Estimates, from a fitted model

Each compound, then its ML-estimated band gap [eV]
CrAsO4 = 3.2
CsSn0.32Ge0.68Br3 = 2.2
MgRbBr3 [Pnma] = 6.3
CdSiAg2S4 = 2.7
Rb0.9Cs0.1LuS2 = 3.9
Zn0.23Hg0.77Te [R3m] = 0.18
Eu0.7Sm1.3O3 [Ia-3] = 4.1
Li3La0.6Bi0.4O4 = 2.9
TiCa2O4 = 3.9
Cl2SrO2 = 3.6
Rb2Ni2O3 = 2.0
RbDy2Na3Se5 [Cmcm] = 2.4
Si0.3Ge0.7O2 = 5.9
Ta2Ni0.95Ba0.05Se5 = 0.22
Mn0.97Cu0.03O2 = 1.1
Ce2CoS3.67Se0.33 [Fd-3m] = 1.3
Cu3CrY4Te3O18 = 2.3
HgSrSe2 = 1.6
Ca0.75Sr0.25NbNO2 = 2.2
EuO6 [Pm-3m] = 2.0
Bi38NiSe58 = 0.42
InBa4AgO6 = 3.0
Ga2Ba2Se5 = 2.4
Rb0.75K0.25Cl = 8.1
Lu0.01Tm1.99O3 = 5.3
Sn0.95As0.05S = 1.1
Ge2HgCdAs4 = 0.32
BaNi0.2Pd0.8O3 = 1.4
Cs1.92Rb0.08Ga2P2S9 = 3.4
NaYMgSe3 = 3.1
Ce2InGeAs3O9 = 2.7
AgNbN2 = 1.5